According to ML-r2SCAN, the Nb impurity in Pt at T = 450 K has a free energy of segregation to grain boundaries of -0.1 eV. According to ML-r2SCAN, an amorphous SiO₂/HfO₂ gate stack with 75% Ge–25% Na oxide dipole layer (remark: a learned potential made the glass; this method failed a lab check; the HfO2 is largely crystalline) has a threshold shift of -0.55 V. At the ML-r2SCAN level, a (010) slab of orthorhombic NBrF₂ (space group #40) shows an ionization energy of 8.0 eV. At the ML-r2SCAN level, PtAg2Au4 (space group C2/m) shows a plasma frequency of 6.5 eV. According to ML-r2SCAN, monoclinic NaSr₂NbO₆ (space group #14) has an energy of formation of -2.7 eV/atom. According to ML-r2SCAN, hexagonal BaPdSb (space group #194) has a plasma frequency of 4.1 eV. At the ML-r2SCAN with HSE06 band edges level, F on Te's site in RhGeTe (space group Pbca) (in the growth that favours it most) (remark: further charges may be stable) shows a formation energy with Fermi level in mid gap of 1.9 eV. According to ML-r2SCAN with hybrid band edges, the monolayer MoTe₂/amorphous Ti₀.₇Zr₀.₃O₂ interface (remark: a learned potential made the glass; this method failed a lab check) has an electron barrier of 0.2 eV. According to ML-r2SCAN, tetragonal Hf₈RhCu₃ (space group #123) has a plasma frequency of 3.4 eV. According to ML-HSE06, RhSi2O(AsO4)3 (space group P321) has an estimated band gap of 4.2 eV. According to ML-r2SCAN, Sc5Ni4Pd (space group P4/mmm) has a bulk modulus of 118 GPa. According to ML-HSE06, monoclinic CrAs₄ (space group #12) has an estimated band gap of 0.0 eV.